These calculated values have been blurred a little, so none is exact.

For the energy with respect to the principal interfacial site when replacing Ga in the eighth atomic plane of GaAs of Sc substituting for Al or Ga at the AlAs/GaAs(001) interface (1.56·10¹⁴ at./cm²), approximate r²SCAN yields 0.08 eV.
Modelling substitutional Si on the Ge site at the GaAs/Ge(001) interface (1.55·10¹⁴ at./cm²) with approximate r²SCAN, one finds that the energy difference ΔE (substitutional site in the 3rd Ge atomic plane minus main interfacial site) is 0.1 eV.
The value we adopt for the approximate HSE06 energy for Al-site substitution in the second In0.5Al0.5As atomic layer with respect to the main interfacial site of Zn substituting for Al or In at the In0.5Al0.5As/InP(001) interface (1.43·10¹⁴ at./cm²) is about 0.1 eV.
For Te in place of Ge or Si at the interface of Si0.5Ge0.5 on Si(001) (1.69×10¹⁴ per cm²) (remark: the alloy is an ordered stand-in), approximate r²SCAN gives the energy difference ΔE (substitutional site in the 3rd Si atomic plane minus main interfacial site) as 0.0 eV.
Note on P in place of As at the interface of Al0.25Ga0.75As on GaAs(001) (1.56×10¹⁴ per cm²): dopant energy on the As sublattice deep inside Al0.25Ga0.75As, relative to the primary interface site with approximate HSE06 is 0.0 eV.
For In in place of Ge or Si at the interface of Si0.5Ge0.5 on Si(001) (1.69×10¹⁴ per cm²) (remark: the alloy is an ordered stand-in), the energy change on moving the impurity from the main interface site to a substitutional site in the silicon interior expected from approximate r²SCAN is 0.3 eV.
We consider antimony occupying Ge or Si lattice sites at the interface of germanium on (111)-oriented silicon (1.95·10¹⁴ at./cm²), for which the approximate HSE06 energy difference ΔE (substitutional site in the 3rd Si atomic plane minus main interfacial site) is 0.03 eV.
Turning to Mn substituting for Ga or In at the In0.5Ga0.5P/GaAs(001) interface (1.56·10¹⁴ at./cm²), the approximate HSE06 dopant energy on the Ga sublattice deep inside In0.5Ga0.5P, relative to the primary interface site amounts to 0.11 eV.
For zinc occupying Ge or Si lattice sites at the interface of Si0.75Ge0.25 on (110)-oriented silicon (1.19·10¹⁴ at./cm²) (remark: the alloy is an ordered stand-in), the energy of the substitutional solute in the first atomic layer on the Si side, relative to the primary interface site at the approximate r²SCAN level of theory is about 0.11 eV.
Going by approximate r²SCAN, the energy for P-site substitution in the second InP atomic layer with respect to the main interfacial site for N substituting for As or P at the In0.5Al0.5As/InP(001) interface (1.43·10¹⁴ at./cm²) should be about 0.37 eV.
As for the Br interstitial at the interface between Ge and the Si(111) substrate (1.95·10¹⁴ at./cm²) (remark: another sort of site lies lower), the energy of an interstitial at the interface relative to the main interface site with approximate HSE06 comes out at about 0.01 eV.
Going by approximate HSE06, the E(Si site, 2nd atomic layer of Si) − E(main interface site) for tellurium occupying Ge or Si lattice sites at the interface of Si0.5Ge0.5 on (001)-oriented silicon (1.69·10¹⁴ at./cm²) (remark: the alloy is an ordered stand-in) should be about 0.0 eV.
For a system consisting of Mn substituting for Al or Ga at the Al0.25Ga0.75N/GaN(0001) interface (2.85·10¹⁴ at./cm²), the approximate r²SCAN dopant energy on the Ga sublattice deep inside GaN, relative to the primary interface site is about 0.1 eV.
Property: energy with respect to the principal interfacial site when replacing Ga in the eighth atomic plane of GaSb; system: Zn_Ga at the InAs/GaSb(001) interface (1.33·10¹⁴ at./cm²); approximate r²SCAN value: about 0.1 eV.
Result for Al in place of Ga at the interface of InAs on GaSb(001) (1.33×10¹⁴ per cm²), approximate r²SCAN level, energy for Ga-site substitution in the second GaSb atomic layer with respect to the main interfacial site: 0.0 eV.
The approximate r²SCAN data give the energy difference ΔE (substitutional site in the 3rd Si atomic plane minus main interfacial site) for B in place of Ge or Si at the interface of Ge on Si(111) (1.95×10¹⁴ per cm²) as 0.4 eV.
